| Compound | Symmetry | System | Method | Work function [eV] |
|---|---|---|---|---|
| Hf-Rh-In compound HfRh6In5 | Cmmm, #65 | (110) surface | ML-r2SCAN | 4.42 |
| La-Ni-Ru compound La2NiRu | P4/mmm, #123 | (102) surface | ML-r2SCAN | 2.83 |
| Rh-In-Ga compound Rh6InGa5 | Cmmm, #65 | (151) surface | ML-r2SCAN | 4.77 |
| titanium tungsten gallium carbide (Ti2WGa2C2) | P-3m1, #164 | (0001) surface | ML-r2SCAN | 4.40 |